Values estimated by a neural network for real and hypothetical materials (not first-principles results)

| compound | method | energy per unit area to separate the interface into unrelaxed slabs [J m-2] |
|---|---|---|
| TaS2/Bi2Te3 monolayer | ML-r²SCAN+rVV10 | 0.29 |
| Ga(010)/ZrNCl monolayer | ML-r²SCAN+rVV10 | 0.19 |
| Ru(0001)/antimonene monolayer | ML-r²SCAN+rVV10 | 1.94 |
| NbN(100)/WSi2N4 monolayer | ML-r²SCAN+rVV10 | 0.57 |
| Cr(100)/MoSi2N4 monolayer | ML-r²SCAN+rVV10 | 1.27 |
| Au(111)/HfS2 monolayer | ML-r²SCAN+rVV10 | 0.53 |
| NiSi2(111)/TiS3 monolayer | ML-r²SCAN+rVV10 | 0.62 |
| monolayer GaSe on HfSiS | ML-r²SCAN+rVV10 | 0.27 |
| PdTe2/PtS2 monolayer | ML-r²SCAN+rVV10 | 0.27 |
| Ni(111)/PtTe2 monolayer | ML-r²SCAN+rVV10 | 1.68 |
| Y(0001)/HfSe2 monolayer | ML-r²SCAN+rVV10 | 2.13 |
| Au(110)/ZrS3 monolayer | ML-r²SCAN+rVV10 | 0.71 |
| Cu(100)/SnSe2 monolayer | ML-r²SCAN+rVV10 | 3.07 |
| HfSiS/InSe monolayer | ML-r²SCAN+rVV10 | 0.30 |
| monolayer HfS2 on Mo(110) | ML-r²SCAN+rVV10 | 2.07 |
| As(01-12)/Bi2Te3 monolayer | ML-r²SCAN+rVV10 | 0.33 |
| monolayer BiOI on In(001) | ML-r²SCAN+rVV10 | 0.30 |
| PdTe2/α-In2Se3 monolayer (tetrahedral In down) | ML-r²SCAN+rVV10 | 0.28 |
| Ag(111)/MoSi2N4 monolayer | ML-r²SCAN+rVV10 | 0.45 |
| Y(0001)/GaTe monolayer | ML-r²SCAN+rVV10 | 3.02 |
| monolayer Bi2Se3 on Ir(100) | ML-r²SCAN+rVV10 | 3.34 |
| monolayer GaS on Ca2N | ML-r²SCAN+rVV10 | 1.38 |
| Pd(111)/InSe monolayer | ML-r²SCAN+rVV10 | 1.16 |
| PdTe2/MoTe2 monolayer | ML-r²SCAN+rVV10 | 0.31 |